# Values estimated by a neural network for materials that may not exist (not calculations)

ML-HSE06 + SOC run on junction between SiGe (93.75% Ge) and AlAs, pseudomorphic on Ge(110) (remark: this method failed a lab check) finished: valence band offset Ev(Si0.0625Ge0.9375) − Ev(AlAs) = 1.24 eV
ML-HSE06 + SOC run on junction between SiGe (90.625% Ge) and GaAs, pseudomorphic on GaAs(001) (remark: this method failed a lab check) finished: valence band offset Ev(Si0.09375Ge0.90625) − Ev(GaAs) = 0.50 eV
ML-HSE06 + SOC run on junction between ZnCdSe (43.75% Zn) and ZnSTe (68.75% Te), pseudomorphic on InP(001) (remark: this method failed a lab check) finished: valence band offset Ev(Zn0.4375Cd0.5625Se) − Ev(ZnS0.3125Te0.6875) = -0.66 eV
ML-HSE06 + SOC run on junction between In0.3125Ga0.6875As0.25Sb0.75 and In0.5Al0.5As0.9375Sb0.0625, pseudomorphic on InAs(001) (remark: this method failed a lab check) finished: valence band offset Ev(In0.3125Ga0.6875As0.25Sb0.75) − Ev(In0.5Al0.5As0.9375Sb0.0625) = 0.60 eV